Machine-learning estimates, not calculations

When the F_N-As_Ga complex in wurtzite gallium nitride (space group P6_3mc, No. 186) is calculated with estimated HSE06 hybrid DFT, the binding energy Eb (positive = bound) for (As_Ga–F_N)^{4+} formed from As_Ga^{2+} + F_N^{2+} is -2.19 eV.
When the Ti_Hf-Re_Hf complex in monoclinic hafnium oxide (space group P2_1/c, No. 14) is calculated with ML-estimated HSE06 hybrid DFT (remark: shallow levels aren't counted), the ε(+/0) − Ev is 3.52 eV.
We ran ML-estimated HSE06 hybrid DFT on the Mn_i-F_i complex in diamond cubic silicon (space group Fd-3m, No. 227) (remark: shallow levels aren't counted) and found that its ε(+/0) − Ev is 0.61 eV.
We ran ML-predicted r2SCAN meta-GGA on vanadium migration by the interstitial mechanism in Y3Al5O12 (space group Ia-3d) (garnet, charge +3) and found that its migration barrier is 1.21 eV.